A fitted model's guesses for materials that may not exist:

ML-DFT (r2SCAN) run on bismuth ruthenium fluoride (BiRuF6) (P312) finished: estimated least direct gap = 0.9 eV
ML-DFT (r2SCAN) run on Ag2 Cd1 Se4 Si1 (Pmn2_1) finished: cohesive energy = 3.1 eV/atom
ML-r²SCAN+U run on Be3Ni3PtO8 (R-3m) finished: elastic constant (C13) = 118 GPa
ML-r²SCAN shifted to the HSE06 gap run on strontium aluminum telluride (Sr4Al6Te13) (I-43m) finished: estimated onset above band gap = 0.31 eV
ML-DFT (r2SCAN) run on tantalum thulium nitride (Ta2TmN3) (Immm) finished: vibrational free energy (200 K) = 48 meV/atom
ML-r²SCAN+U shifted to the HSE06 gap run on sodium indium uranium bromide (NaInUBr6) (P-31c) finished: onset of direct absorption at 10 per μm = 3.1 eV
ML-r²SCAN+rVV10 run on cadmium silver iridium bromide (CdAg2IrBr8) (P2/m) finished: density = 6.0 g/cm³
ML-DFT (r2SCAN) run on lanthanum scandium oxide (LaScO3) (Pnma), evaluated at temperature T = 300 K finished: isochoric heat capacity = 2.5 MJ/(m³ K)
ML-r²SCAN+rVV10 with HSE06 band edges run on Fd-3m La2Zr2O7(110) on P21/m TiS3(10-1) finished: conduction offset (film less substrate) = 2.8 eV
ML-DFT (r2SCAN) run on tantalum oxide (Ta2O5) (P-3c1), evaluated at temperature T = 300 K finished: frequency below which heat is carried (50%) = 56 cm-1
ML-rev-vdW-DF2 run on As1 Sc1 Se3 (R3m) finished: net moment = 0.00 μB per atom
ML-DFT (r2SCAN) run on Fe1 Mn3 Os2 Rh3 Si3 (P321) finished: reflectance (450 nm) = 51 %
ML-r²SCAN+U run on barium calcium manganese oxide (Ba3CaMn2O8) (P4mm) finished: vibrational free energy (200 K) = 41 meV/atom
ML-DFT (r2SCAN) run on chromium osmium silicide (CrOs3Si4) (Im-3m) finished: largest atomic moment = 2.1 μB
ML-r²SCAN+rVV10 run on S1 Te3 Zn4 (Pmc2_1) finished: net moment = 0.00 μB per atom
ML-r²SCAN+rVV10 run on potassium manganese zirconium selenide (K2MnZr2Se6) (C2/m) finished: longitudinal sound speed = 3.8 km/s